- Zr4CuNiP4Pt4 [P3m1]: ML-r2SCAN spectral position of the reflectivity minimum 590 nm
- La$_3$Zn$_4$Bi$_2$Pt$_6$ [P4/nmm, tetragonal]: ML-r2SCAN+rVV10 spectral position of the reflectivity minimum 454 nm
- LaPt2GaP [P4/nmm]: ML-r2SCAN spectral position of the reflectivity minimum 535 nm
- BiCuSnPd4 [Imma]: ML-r2SCAN spectral position of the reflectivity minimum 510 nm
- Ba5LaPd4 [C2/m]: ML-r2SCAN spectral position of the reflectivity minimum 485 nm
- Ti$_2$Se$_2$S [Immm, orthorhombic]: ML-r2SCAN spectral position of the reflectivity minimum 517 nm
- La7Be5Co3Ge14Ir28 [P4/nmm]: ML-r2SCAN spectral position of the reflectivity minimum 508 nm
- Zr$_7$Ga$_7$Cu [P2/m, monoclinic]: ML-r2SCAN spectral position of the reflectivity minimum 503 nm
- Ta$_4$GeC$_2$N [P$\bar{6}$m2, hexagonal]: ML-r2SCAN spectral position of the reflectivity minimum 477 nm
- Ta8CuGe4 [C2/m]: ML-r2SCAN spectral position of the reflectivity minimum 476 nm
- Sc$_2$Zn$_{16}$Ga [R3m, rhombohedral]: ML-r2SCAN spectral position of the reflectivity minimum 636 nm
- CeNi$_9$Si$_4$ [I4/mcm, tetragonal]: ML-r2SCAN spectral position of the reflectivity minimum 439 nm
- Sr$_2$RhCu [Amm2, orthorhombic]: ML-r2SCAN spectral position of the reflectivity minimum 486 nm
- Y$_2$SnTe [R$\bar{3}$m, rhombohedral]: ML-r2SCAN+rVV10 spectral position of the reflectivity minimum 528 nm
- YPd$_6$Ag$_6$ [Immm, orthorhombic]: ML-r2SCAN spectral position of the reflectivity minimum 470 nm
- Sc8P3Se4S [R-3m]: ML-r2SCAN spectral position of the reflectivity minimum 564 nm
- MgPdAuIn [F-43m]: ML-r2SCAN spectral position of the reflectivity minimum 552 nm
- Ba$_2$AlPtO$_6$ [Fm$\bar{3}$m, cubic]: ML-r2SCAN+U spectral position of the reflectivity minimum 518 nm
- Pt2Au4Ga [Cmmm]: ML-r2SCAN spectral position of the reflectivity minimum 480 nm
- LuAg$_2$Mg [Fm$\bar{3}$m, cubic]: ML-r2SCAN spectral position of the reflectivity minimum 437 nm
- CaPdSr$_2$Ga$_4$ [R$\bar{3}$m, rhombohedral]: ML-r2SCAN spectral position of the reflectivity minimum 503 nm
- Sb3Se4 [C2/m]: ML-r2SCAN spectral position of the reflectivity minimum 567 nm
- Sr3Th3ScGe11As6 [I4/mmm]: ML-r2SCAN+rVV10 spectral position of the reflectivity minimum 513 nm
- Sr$_2$TiRh$_5$ [Pbam, orthorhombic]: ML-r2SCAN spectral position of the reflectivity minimum 454 nm
- V8C3ON4 [R-3m]: ML-r2SCAN spectral position of the reflectivity minimum 435 nm
- Ba$_2$Ga$_5$B [I4mm, tetragonal]: ML-r2SCAN spectral position of the reflectivity minimum 515 nm
- CaLa$_2$PdNi$_2$Sn$_3$ [P3m1, trigonal]: ML-r2SCAN spectral position of the reflectivity minimum 490 nm
- LaMgPdIn [F$\bar{4}$3m, cubic]: ML-r2SCAN spectral position of the reflectivity minimum 467 nm
- Sc$_4$PtAl$_3$ [P4/mmm, tetragonal]: ML-r2SCAN spectral position of the reflectivity minimum 431 nm
- V2Hg7Pt9Au22 [Fm-3m]: ML-r2SCAN spectral position of the reflectivity minimum 486 nm
- Ca$_3$AlGa$_3$Cu$_4$ [Pmmn, orthorhombic]: ML-r2SCAN spectral position of the reflectivity minimum 488 nm
- Hf$_3$Co$_2$Mg [P4/mmm, tetragonal]: ML-r2SCAN spectral position of the reflectivity minimum 494 nm